Compound & Method & Minimum distance across the interface d_min [Å] \\
\hline
YMg(110)/Pt(111) junction & ML-r2SCAN+rVV10 & 2.52 \\